Estimates for ideal, clean interfaces

ML-predicted r2SCAN+rVV10 predicts that W(110) on Si-ended W5Si3(110) (W5Si3 structure) (remark: this method has passed no lab check, and failed one on pairs that react) has a work of separation W_sep of 4.23 J/m^2.
ML-predicted r2SCAN+rVV10 predicts that cubic LaB₆(111) grown on antifluorite Na₂O(111) (remark: this method failed a lab check: work of separation) has a work of separation W_sep of 0.56 J/m^2.
ML-predicted r2SCAN+rVV10 gives Ga(010) on HfSi(210) (FeB structure) (remark: this method has passed no lab check, and failed one on pairs that react) a work of separation W_sep of 2.07 J/m^2.
ML-predicted r2SCAN+rVV10 predicts that Pm-3m ScPt3(111) on P41212 SiO2(101) (remark: this method failed a lab check: work of separation) has a work of separation W_sep of 2.54 J/m^2.
ML-predicted r2SCAN+rVV10 predicts that hexagonal Ti(101̄1) grown on CsCl-type PrCd(111) has a work of separation W_sep of 2.64 J/m^2.
ML-predicted r2SCAN+rVV10 predicts that P-6m2 WN(10-12) on Fm-3m Ag(110) has a work of separation W_sep of 2.72 J/m^2.
ML-predicted r2SCAN+rVV10 predicts that Li(110) on Zr-ended SrZrO3(010) (orthorhombic perovskite structure) (remark: this method failed a lab check: a work of adhesion's change between two substrates) has a work of separation W_sep of 1.07 J/m^2.
ML-predicted r2SCAN+rVV10 predicts that P6/mmm AlB2(10-12) on I41/amd Sn(100) has a work of separation W_sep of 1.25 J/m^2.
ML-predicted r2SCAN+rVV10 predicts that Ru(0001) on SiO2(110) (rutile structure) (remark: this method failed a lab check: a work of adhesion's change between two substrates) has a work of separation W_sep of 1.18 J/m^2.
ML-predicted r2SCAN+rVV10 gives orthorhombic IrGe(001) grown on η′-Cu₆Sn₅(001) a work of separation W_sep of 2.63 J/m^2.
ML-predicted r2SCAN+rVV10 predicts that cubic PbS(100) grown on tetragonal GeO₂(110) has a work of separation W_sep of 0.48 J/m^2.
ML-predicted r2SCAN+rVV10 gives P42/mnm GeO2(110) on P4/nmm AcOCl(001) a work of separation W_sep of 0.65 J/m^2.